Machine-learning estimates, not calculations

| Compound | Space group | System | Method | Remark | Result |
|---|---|---|---|---|---|
| ordered zinc blende GaInAs2 | - | chromium diffusing interstitially, q = +2 | estimated r²SCAN | - | migration barrier 0.56 eV |
| wurtzite gallium mononitride | P6_3mc | gallium-site hafnium next to gallium-site sodium | ML-predicted HSE06 | shallow levels aren't counted | (0/1+) charge transition level below the CBM 2.99 eV |
| θ-Al2O3 | C2/m | N on O's site next to Te on O's site | ML-HSE06 | - | Eb ((N_O–Te_O)^2+ formed from N_O^0 + Te_O^2+, energy cost of separating the pair) 1.86 eV |
| zinc blende SiGe | - | silicon-site aluminum next to silicon-site oxygen, chemically ordered alloy | ML-HSE06 | - | Eb ((Al_Si–O_Si)^1- formed from Al_Si^1- + O_Si^0, energy cost of separating the pair) 0.39 eV |
| monoclinic HfZrO4 (hafnium zirconate) | Pc | zirconium-site cadmium next to hafnium-site magnesium, chemically ordered alloy | ML-HSE06 | - | Eb (Fermi level at the host's own trapped hole's level, energy cost of separating the pair) 0.85 eV |
| YOF | R-3m | W migration by the interstitial mechanism, rhombohedral, charge +6 | surrogate r²SCAN | - | migration barrier 2.68 eV |
| 3C-carborundum | F-43m | silicon-site boron next to silicon-site nitrogen | surrogate HSE06 | - | Eb ((B_Si–N_Si)^0 formed from B_Si^1- + N_Si^1+, energy cost of separating the pair) 0.66 eV |
| diamond (carbon) | - | substitutional bismuth impurity next to a substitutional tin impurity | ML-estimated HSE06 | - | Eb ((Bi_C–Sn_C)^0 formed from Bi_C^0 + Sn_C^0, energy cost of separating the pair) -1.32 eV |
| B4 zinc monoxide | - | zinc-site lithium next to an interstitial fluorine atom | ML-estimated HSE06 | shallow levels aren't counted | (2-/1-) charge transition level above the VBM 1.53 eV |
| tetragonal HfSiO4 (hafnium(IV) silicate) | I4_1/amd | hafnium-site iron next to an interstitial sodium atom | ML-HSE06 | shallow levels aren't counted | (1+/2+) charge transition level above the VBM 0.24 eV |
| β-trisilicon tetranitride | - | bromine diffusing interstitially, q = +3 | estimated HSE06 | - | migration barrier 0.52 eV |
| garnet Y3Al5O12 | - | scandium diffusing interstitially, q = +3 | ML-predicted r²SCAN | - | migration barrier 1.11 eV |
| diamond-cubic elemental silicon | - | diffusion of the Sc_Si-V_Si complex, q = +1 | ML-predicted r²SCAN | - | migration barrier 1.9 eV |
| tetragonal zirconium(IV) oxide | - | strontium diffusing interstitially, q = +2 | ML-HSE06 | - | migration barrier 1.92 eV |
| fluorite-type calcium difluoride | - | diffusion of the Sn_Ca-V_Ca complex, q = -2 | surrogate r²SCAN | - | migration barrier 2.06 eV |
| wurtzite AlN | P63mc | Si on N's site next to interstitial N | ML-predicted HSE06 | - | Eb ((Si_N–N_i)^0 formed from Si_N^0 + N_i^0, energy cost of separating the pair) 2.57 eV |
| rutile TiO2 | P42/mnm | Zn on Ti's site next to interstitial Ni | ML-HSE06 | - | Eb ((Zn_Ti–Ni_i)^2+ formed from Zn_Ti^0 + Ni_i^2+, energy cost of separating the pair) 0.54 eV |
| monoclinic hafnium(IV) oxide | P2_1/c | hafnium-site sodium next to hafnium-site strontium | ML-HSE06 | - | Eb (Fermi level at the host's own trapped hole's level, energy cost of separating the pair) 0.13 eV |
| alpha-quartz silicon(IV) oxide | - | silicon-site rhenium next to silicon-site zinc | estimated HSE06 | - | Eb (EF at the VBM, energy cost of separating the pair) 0.63 eV |
| zinc blende gallium monoarsenide | - | gallium self-interstitial next to an interstitial nickel atom | surrogate HSE06 | - | Eb (neutral defects, energy cost of separating the pair) 0.37 eV |
| bixbyite diindium trioxide | Ia-3 | oxygen-site sulfur next to an interstitial sodium atom | estimated HSE06 | - | Eb (Fermi level at the host's own trapped hole's level, energy cost of separating the pair) -1.66 eV |
| quartz-type germanium(IV) oxide | - | oxygen-site gallium next to oxygen-site phosphorus | ML-predicted HSE06 | - | Eb ((Ga_O–P_O)^4+ formed from Ga_O^3+ + P_O^1+, energy cost of separating the pair) 0.18 eV |
| tetragonal ZrSiO4 (zirconium(IV) silicate) | I4_1/amd | zirconium-site boron next to zirconium-site zinc | ML-HSE06 | shallow levels aren't counted | (2-/1-) charge transition level above the VBM 1.59 eV |
| zinc blende ZnSe | - | diffusion of the W_Zn-V_Zn complex, q = 0 | surrogate r²SCAN | - | migration barrier 1.92 eV |